Approximate values: calculated results with some random noise added.

The predicted E$_{bind}$ for E$_{F}$ at the CBM (> 0 is attractive) for Be$_{\mathrm{Ga}}$-Al$_{\mathrm{Ga}}$ in monoclinic gallium sesquioxide, using approximate DFT-HSE06, is about -0.1 eV.
Within the approximate PBE0 approximation, the E$_{bind}$ for O$_{\mathrm{N}}^{1+}$ + H$_{\mathrm{i}}^{1-}$ → (O$_{\mathrm{N}}$-H$_{\mathrm{i}}$)$^{0}$ (> 0 is attractive) for H$_{\mathrm{i}}$-O$_{\mathrm{N}}$ in c-boron nitride takes the value about 2.49 eV.
For the E$_{bind}$ for Na$_{\mathrm{Mg}}^{0}$ + V$_{\mathrm{Mg}}^{1+}$ → (Na$_{\mathrm{Mg}}$-V$_{\mathrm{Mg}}$)$^{1+}$ (> 0 is attractive) of Na on Mg's site next to a vacancy of Mg in MgO (Fm-3m), approximate DFT-HSE06 yields about 0.74 eV.
This section concerns Cu$_{\mathrm{i}}$-Ga$_{\mathrm{Si}}$ in α-quartz silicon(IV) oxide, whose E$_{bind}$ for Ga$_{\mathrm{Si}}^{0}$ + Cu$_{\mathrm{i}}^{1+}$ → (Ga$_{\mathrm{Si}}$-Cu$_{\mathrm{i}}$)$^{1+}$ (> 0 is attractive) in approximate DFT-r2SCAN is about 2.1 eV.
Property: E$_{bind}$ for N$_{\mathrm{O}}^{4+}$ + H$_{\mathrm{i}}^{1+}$ → (N$_{\mathrm{O}}$-H$_{\mathrm{i}}$)$^{5+}$ (> 0 is attractive); system: H$_{\mathrm{i}}$-N$_{\mathrm{O}}$ in cubic scandium sesquioxide (remark: N_O–H_i(+5) may not be converged); approximate DFT-r2SCAN value: about -0.48 eV.
With approximate DFT-HSE06, the E$_{bind}$ for E$_{F}$ at the CBM (> 0 is attractive) for V$_{\mathrm{Ge}}$-P$_{\mathrm{Ge}}$ in diamond-cubic germanium is 1.4 eV.
For the E$_{bind}$ for Ca$_{\mathrm{La}}^{1+}$ + Mg$_{\mathrm{Al}}^{1+}$ → (Ca$_{\mathrm{La}}$-Mg$_{\mathrm{Al}}$)$^{2+}$ (> 0 is attractive) of Mg$_{\mathrm{Al}}$-Ca$_{\mathrm{La}}$ in rhombohedral lanthanum aluminium oxide (R$\bar{3}$c) (remark: the host may rearrange around Ca_La–Mg_Al(+2)), approximate DFT-HSE06 yields about 0.8 eV.
For the E$_{bind}$ for Fermi level at the host's own trapped hole's level (> 0 is attractive) of Mg on Hf's site next to Zr on Hf's site in monoclinic HfO2 (P21/c) (remark: the host may rearrange around Mg_Hf–Zr_Hf(+1); a lower state of Mg_Hf–Zr_Hf(+1) may be missing; the host may rearrange around Mg_Hf(+2)), approximate DFT-HSE06 yields about -0.01 eV.
Q: What is the approximate PBE0 E$_{bind}$ for Lu$_{\mathrm{Hf}}^{1-}$ + Mg$_{\mathrm{Hf}}^{1+}$ → (Lu$_{\mathrm{Hf}}$-Mg$_{\mathrm{Hf}}$)$^{0}$ (> 0 is attractive) for Mg$_{\mathrm{Hf}}$-Lu$_{\mathrm{Hf}}$ in monoclinic hafnium(IV) oxide (remark: the host may rearrange around Lu_Hf–Mg_Hf(0); the host may rearrange around Mg_Hf(+1))? A: 0.71 eV.
Modelling Ti$_{\mathrm{Hf}}$-Sc$_{\mathrm{Hf}}$ in ordered Hf$_{0.5}$Zr$_{0.5}$O$_{2}$ (Pc, modeled as an ordered alloy) with approximate DFT-r2SCAN, one finds that the E$_{bind}$ for Sc$_{\mathrm{Hf}}^{1-}$ + Ti$_{\mathrm{Hf}}^{2-}$ → (Sc$_{\mathrm{Hf}}$-Ti$_{\mathrm{Hf}}$)$^{3-}$ (> 0 is attractive) is 0.1 eV.
Note that the approximate DFT-HSE06 E$_{bind}$ for F$_{\mathrm{O}}^{1+}$ + F$_{\mathrm{i}}^{1+}$ → (F$_{\mathrm{O}}$-F$_{\mathrm{i}}$)$^{2+}$ (> 0 is attractive) for F$_{\mathrm{i}}$-F$_{\mathrm{O}}$ in indium gallium zinc oxide (P2/m, modeled as an ordered alloy) (remark: F_i(+1) can rearrange into a lower defect; F_i can rearrange into a lower defect) is 0.0 eV.
